{"formula": "largely disordered HfPt deposited on amorphous SiO2", "xc": "ML-DFT (r2SCAN)", "remark": "a learned potential made the glass; this method failed a lab check", "EWF [eV]": 3.7}